| crystal | space group | system | functional | result |
|---|---|---|---|---|
| MoAc<sub>2</sub>O<sub>6</sub> (001) surface | #19 | - | ML-RPBE | RPBE-calculated oxygen adsorption energy ΔE_O* 2.44 eV |
| MnBaAsO<sub>6</sub> (0001) surface | #149 | - | an ML model of the study of adsorption in HSE06 (starting from r2SCAN's structures) | HSE06 adsorption energy of CO -0.74 eV |
| NbMnNd<sub>6</sub>N<sub>5</sub> (001) surface | #10 | - | an ML model of the study of adsorption in HSE06+D4 (starting from r2SCAN's structures) | O adsorption energy (HSE06+D4) -2.65 eV |
| InMnCu<sub>2</sub> (111) surface | #225 | - | an ML model of the study of adsorption in HSE06 (starting from r2SCAN's structures) | E<sub>ads</sub>(O) from HSE06 0.00 eV |
| SrNdInO4 | I4mm | (100) surface | an ML model of the study of adsorption in HSE06 (starting from r2SCAN's structures) | E<sub>ads</sub>(F) from HSE06 0.25 eV |
| Be2CoRu | Pm-3m | (110) surface | ML-RPBE | RPBE-calculated nitrogen adsorption energy ΔE_N* -1.02 eV |
| InAu<sub>3</sub>IrPd<sub>5</sub> (001) surface | #12 | - | ML-RPBE | RPBE adsorption energy of OH 1.08 eV |
| Mo<sub>2</sub>WN<sub>3</sub> (10-1) surface | #12 | - | ML-RPBE | RPBE adsorption energy of OH -0.91 eV |
| Al<sub>5</sub>Fe<sub>4</sub>B (001) surface | #1 | - | an ML model of the study of adsorption in HSE06+D4 (starting from r2SCAN+rVV10's structures) | E<sub>ads</sub> of CO (HSE06+D4) -1.53 eV |
| La<sub>4</sub>AsS<sub>2</sub> (112) surface | #63 | - | ML-RPBE | RPBE-calculated chlorine adsorption energy ΔE_Cl* -3.00 eV |
| Zn<sub>5</sub>Au<sub>4</sub>Co (101) surface | #123 | - | an ML model of the study of adsorption in HSE06 (starting from r2SCAN's structures) | HSE06 adsorption energy of CO -1.13 eV |
| Ca2Ir3Si5 | Ibam | (110) surface | an ML model of the study of adsorption in HSE06 (starting from r2SCAN's structures) | E<sub>ads</sub>(S) from HSE06 -1.78 eV |